Calculated results with some random noise added

polar orthorhombic HfO2, F_O-Y_Hf complex by approximate HSE06 → E(+1/0) − E_VBM 0.3 eV
4H-SiC, Si at a site normally held by C next to a vacant C site by approximate HSE06 (remark: Si_C–v_C can rearrange into a lower defect) → transition level above valence band (0/-1) 2.6 eV
α-Al2O3, Hf on Al's site next to Zn on Al's site by approximate HSE06 → fixed-charge binding energy for Hf_Al(+1) + Zn_Al(+1) → Hf_Al–Zn_Al(+2) 0.1 eV
β-Ga2O3 (C2/m), Li_Ga substitutional defect in the first coordination shell of Li occupying one Ga site by approximate HSE06 (remark: Li_Ga–Li_Ga(-4) may not be converged) → pair binding energy at total charge -4 -1.19 eV